These calculated values have been blurred a little, so none is exact

{"compound": "2H-AlN", "system": "Zr_Al-Zr_Al complex", "method": "approximate DFT-HSE06", "(0/-) acceptor level above the valence band [eV]": 4.94}
{"compound": "HfO2", "space_group": "No. 29", "system": "Y_Hf-Si_Hf complex", "method": "approximate DFT-HSE06", "(0/-) acceptor level above the valence band [eV]": 1.73}
{"compound": "C", "space_group": "No. 227", "system": "Sn_C-Be_C complex", "method": "approximate DFT-HSE06", "(-/2-) double acceptor level above the valence band [eV]": 5.06}
{"compound": "HfZrO4", "space_group": "No. 7", "system": "Si_Hf-Al_Zr complex, an ordered alloy", "method": "approximate DFT-HSE06", "(0/-) acceptor level above the valence band [eV]": 1.47}
{"compound": "hexagonal BN", "system": "B_N-Al_B complex", "method": "approximate DFT-HSE06", "(2+/+) double donor level above the valence band [eV]": 0.58}
{"compound": "diamond cubic Si", "system": "point defect Vac_Si", "method": "approximate DFT-HSE06", "(0/-) acceptor level above the valence band [eV]": 0.62}